Machine-learning estimates, not calculations

With estimated HSE06, we obtain for Ag diffusing interstitially in monoclinic Al2O3 (C2/m) (θ-phase, doubly positive) a migration barrier of 0.48 eV.
With ML-r²SCAN, we obtain for Re migration by the vacancy mechanism in CdTe (F-43m) (zinc-blende, on Cd's site, paired with a vacancy of Cd, charge -1) a migration barrier of 1.65 eV.
With ML-HSE06, we obtain for Sc migration by the interstitial mechanism in LiTaO3 (R3c) (rhombohedral, charge +3) a migration barrier of 2.74 eV.
Calculations on Cl diffusing interstitially in cubic CSi (F-43m) (3C, triply positive) with ML-r²SCAN yield a migration barrier of 2.69 eV.
Calculations on B migration by the vacancy mechanism in Mo (Im-3m) (bcc, on Mo's site, paired with a vacancy of Mo) with surrogate r²SCAN yield a migration barrier of 1.4 eV.
Calculations on Te diffusing interstitially in rhombohedral FOY (R-3m) (rhombohedral, net charge +6) with surrogate HSE06 yield a migration barrier of 3.24 eV.
Calculations on Ta migration by the interstitial mechanism in InGaZnO4 (P2/m) (ordered crystalline, charge +2) with surrogate r²SCAN yield a migration barrier of 1.12 eV.
Calculations on W diffusing interstitially in cubic Cu2O (Pn-3m) (cuprite, singly positive) with ML-HSE06 yield a migration barrier of 0.82 eV.